Estimates from a network trained on simulations for real and hypothetical materials

SrBi₂Ta₂O₉ (space group Cmc2₁, No. 36), vacancy-mediated Sr self-diffusion, ion charge: 2, path: the easiest; ML-r2SCAN on a learned potential's paths; migration barrier: 4.19 eV
Li₃In₄HS₈ (space group P3̄1m, No. 162), vacancy-mediated Li self-diffusion, ion charge: 1, path: the easiest; ML-r2SCAN on a learned potential's paths; migration barrier: 0.61 eV
FeCoAs (space group F-43m), Co migration by the interstitial mechanism, path: the easiest; ML-r2SCAN on a learned potential's paths; migration barrier: 0.67 eV
Cu₂ZnSnS₄ (space group I4̄2m, No. 121), vacancy-mediated Cu self-diffusion, ion charge: 1, path: the easiest; ML-r2SCAN on a learned potential's paths; migration barrier: 1.11 eV
Tl3Ca2PaSe6 (space group C2/m), Pa migration by the vacancy mechanism, charge: 1, path: the easiest; ML-r2SCAN+rVV10 on a learned potential's paths; migration barrier: 2.01 eV
Sr₂OS (space group I4̄2d, No. 122), interstitial Sr diffusion, ion charge: 2, path: the easiest; ML-HSE06 on a learned potential's paths; migration barrier: 0.56 eV
Sr2Ag2NiO2Te2 (space group I4/mmm), Ag migration by the vacancy mechanism, charge: 1, path: the easiest; ML-HSE06 on a learned potential's paths; migration barrier: 0.09 eV
GeB (space group P-6m2), B migration by the interstitial mechanism, path: the easiest; ML-r2SCAN on a learned potential's paths; migration barrier: 0.61 eV